Estimates, from a fitted model

ML-estimated Debye temperature [kelvins]
Pb1.74Bi0.26Pd = 157
In2P = 213
LaGe2Os2 = 270
Ba3Cr2S7 = 250
SrLi2P2 = 423
LuV6Te6 [P6/mmm] = 237
K6Ca2Os = 125
Gd2Ag = 167
Mn3W2S5.7Se0.3 = 276
La4Zr6Ge5C4 = 364
SbSe [P21/c] = 184
HfCo3Si4 = 516
Zn0.33Ca0.67Te = 205
Tb4Mg2Ni = 204
Nb2Mn2O7 = 458
SmFe2In0.2Sn1.8 = 277